Estimates for ideal, clean interfaces

- Ta(110) on a CuAu(101) substrate: surrogate r2SCAN+rVV10 interface separation energy 3.94 J m-2
- Fm-3m Al(100) on I4/mcm Ta2B(101): surrogate r2SCAN+rVV10 interface separation energy 4.12 J m-2
- P63/mmc Ta2GaC(0001) on P-3m1 CaMg2Bi2(10-11): surrogate r2SCAN+rVV10 (remark: this method failed a lab check: work of separation) interface separation energy 1.76 J m-2
- PtSn(10-10) on a Zr2InN(0001) substrate: surrogate r2SCAN+rVV10 interface separation energy 3.28 J m-2
- Zr(0001) on a Ta2Si(211) substrate: surrogate r2SCAN+rVV10 interface separation energy 4.09 J m-2
- Ir(110) on a W2B(211) substrate: surrogate r2SCAN+rVV10 interface separation energy 6.09 J m-2
- R-3m Sb2Te3(0001) on Pnnm RuSb2(010): surrogate r2SCAN+rVV10 interface separation energy 0.36 J m-2
- IrGe4(10-10) on a Sc5Ge3(10-11) substrate: surrogate r2SCAN+rVV10 interface separation energy 2.37 J m-2